Machine-learning estimates, not calculations

Task: estimate the ML-HSE06 result for Se replacing an O atom paired with Zn on the In site in cubic In2O3.
Answer: binding energy in the neutral charge state 1.38 eV

Task: estimate the surrogate HSE06 result for the Ca_Sn substitutional defect immediately neighbouring one Mg atom in place of a host Sn atom in rutile SnO2.
Answer: binding energy (positive if they attract) (between neutral defects) 1.79 eV

Q: What does ML-predicted HSE06 give for the first-neighbour pair formed by the Si-on-In substitution and the As-on-In substitution in zinc-blende InP in F-43m?
A: The neutral binding energy is 0.19 eV.

Q: What does ML-HSE06 give for a complex of Lu at a site normally held by Hf and substitutional P on the O site at nearest-neighbour separation in monoclinic HfO2 in P21/c?
A: The binding energy (attraction positive) for Lu_Hf(-1) + P_O(+7) → Lu_Hf–P_O(+6) is 1.84 eV.

Task: estimate the ML-predicted HSE06 result for the nearest-neighbour configuration of substitutional Pd on the Si site and an extra Cu atom between lattice sites in silicon.
Answer: pair binding energy at total charge 0 0.87 eV

Q: What does ML-HSE06 give for the N-on-O substitution immediately neighbouring the Na-on-Al substitution in α-Al2O3?
A: The neutral-state association energy is 2.51 eV.

Task: estimate the surrogate HSE06 result for Ti replacing a Zr atom beside Si on the O site in monoclinic ZrO2.
Answer: neutral-state association energy 1.22 eV

Q: What does estimated HSE06 give for the 1NN complex of Hf occupying one Al site with Ta at a site normally held by Al in wurtzite AlN in P63mc?
A: The binding energy (positive if they attract) (Hf_Al(+1) + Ta_Al(+1) → Hf_Al–Ta_Al(+2)) is -0.19 eV.

Q: What does surrogate HSE06 give for an interstitial K atom and substitutional Mg on the Si site on neighbouring sites in 4H-SiC in P63mc?
A: The complex binding energy with E_F at the valence band's top is 0.32 eV.

Q: What does ML-predicted HSE06 give for the Cr interstitial and Si on the La sublattice side by side in hexagonal La2O3?
A: The binding energy (positive if they attract) (Si_La(+1) + Cr_i(+2) → Si_La–Cr_i(+3)) is 0.79 eV.

Q: What does estimated HSE06 give for a complex of substitutional Al on the Ga sublattice and substitutional Te on the O sublattice in monoclinic Ga2O3?
A: The binding energy (positive if they attract) (Al_Ga(0) + Te_O(+4) → Al_Ga–Te_O(+4)) is 0.17 eV.

Task: estimate the surrogate HSE06 result for a single N atom replacing O next to one La atom in place of a host Ge atom in rutile GeO2.
Answer: binding energy (positive if they attract) (Fermi level at the conduction band's bottom) -0.87 eV

Task: estimate the ML-HSE06 result for P on O's site next to interstitial O in alpha-quartz SiO2 in P3221.
Answer: reaction energy gain for P_O(+1) + O_i(+1) → P_O–O_i(+2) 4.76 eV

Q: What does surrogate HSE06 give for Ag replacing a Hf atom paired with substitutional Y on the Hf sublattice in hafnon, HfSiO4?
A: The energy lowering upon pairing, Ag_Hf(+1) + Y_Hf(0) → Ag_Hf–Y_Hf(+1) is 0.3 eV.

Task: estimate the ML-estimated HSE06 result for substitutional Sc on the Hf sublattice next to substitutional Zn on the Hf sublattice in HfZrO4 in Pc (an ordered alloy).
Answer: pair binding energy (Sc_Hf(0) + Zn_Hf(+1) → Sc_Hf–Zn_Hf(+1)) 0.82 eV

Task: estimate the ML-predicted HSE06 result for a pair made of substitutional vanadium and substitutional Mg in C in Fd-3m, cubic.
Answer: binding energy Eb (positive means attraction) for Mg_C⁻¹ + vanadium_C⁺¹ ⇌ (Mg_C-vanadium_C)⁰ 4.4 eV